{"formula": "NiCu3Fe3Sr2F21", "sg": "No. 2", "xc": "ML-HSE06", "estimated band gap [eV]": 4.11}
{"formula": "Cr5VMo4 intermetallic", "sg": "No. 123", "xc": "ML-r2SCAN", "bare plasma frequency ω_pl [eV]": 5.13}
{"formula": "amorphous La61Se39 oxide", "xc": "ML-r2SCAN", "remark": "a learned potential made the glass", "static relative permittivity": 16.8}
{"formula": "AlGaAs2 (001)–MoAl5 interface", "xc": "ML-r2SCAN", "interface energy per unit area [J m⁻²]": 1.09}